Approximate values: calculated results with some random noise added.

Based on approximate HSE06, the 3D migration barrier for migration of the Fe interstitial in ordered zincblende SiGe (+1 charge state, unpaired electrons: 3) (remark: The search reached its limit of time before it had tried every likely hop, so a lower path is likelier than usual) is estimated at about 0.3 eV.
Next is I4/mcm KN₃(001) covered by Fm3̄m PbS(100), where approximate r2SCAN+rVV10 with HSE06 band edges puts the valence band step from KN₃ to PbS at 3.0 eV.
Applied to Se in place of As at the interface of In0.5Al0.5As on In0.5Ga0.5As(001) (1.44×10¹⁴ per cm²), approximate r2SCAN gives the segregation energy from bulk In₀.₅Al₀.₅As as -0.13 eV.
The approximate HSE06 result for the binding energy Eb (n-type limit, EF = Ec, positive means attraction) of the O_N–Be_Ga complex in gallium nitride is about 1.00 eV.
The approximate HSE06 result for the transition level ε(0/-2) measured down from the CBM of the V_Ga–Sn_Ga complex in β-gallium(III) oxide (C2/m, no. 12) (remark: Sn_Ga–v_Ga can rearrange into a lower defect) is about 2.0 eV.
For reference, the approximate HSE06 binding energy Eb (neutral defects, positive means attraction) for the Gaᵢ–C_N complex in gallium nitride is about 3.9 eV.
We report the approximate r2SCAN+rVV10 work of separation (WoS) for I4/mmm Pt₂Si(112) deposited on Pbam Ca₂SnO₄(101) (remark: this method failed a lab check: work of separation) as 1.20 J/m2.
This section concerns F on O's site next to a vacancy of Al in α-Al2O3 (R-3c) (remark: the host may rearrange around F_O–v_Al(+2); the host may rearrange around F_O–v_Al(+1)), whose transition level ε(+2/+1) measured down from the CBM in approximate HSE06 is 7.8 eV.
Result for the Hᵢ–N_C complex in diamond (carbon), approximate HSE06 level, binding energy Eb (neutral defects, positive means attraction): about 3.70 eV.
Question: For R3m MoS₂(0001) with a P6̄2m Pd₂Si(0001) overlayer (remark: this method failed a lab check: a barrier's change between two metals on one substrate), what is the hole barrier height in approximate r2SCAN+rVV10 with HSE06 band edges? Answer: about 0.87 eV.
We consider a vacancy of Hf next to interstitial Li in monoclinic HfO2 (P21/c) (remark: the host may rearrange around v_Hf–Li_i(+1)), for which the approximate HSE06 transition level ε(+1/-1) measured from the VBM is about 1.22 eV.
The short answer is that the approximate PBE0 binding energy Eb ((Si_Al-Zn_Al)⁺¹ from Si_Al⁺¹ + Zn_Al⁰, positive means attraction) for the Zn_Al–Si_Al complex in α-aluminum oxide is about -0.41 eV.
In the approximate r2SCAN description of O on As's site next to a vacancy of As in zinc-blende GaAs (F-43m) (remark: the host may rearrange around O_As–v_As(0); O_As–v_As can rearrange into a lower defect), the metastable transition level ε(+1/0) measured from the VBM is 0.39 eV.
According to approximate r2SCAN+rVV10, the interfacial cleavage energy for Sb(0001) in contact with MoSi₂(101) (molybdenum disilicide type) equals 1.2 J/m2.
We consider P3̄m1 BaMg₂As₂(0001) covered by F4̄3m AlAs(110), for which the approximate r2SCAN+rVV10 with HSE06 band edges conduction band step from BaMg₂As₂ to AlAs is 0.01 eV.
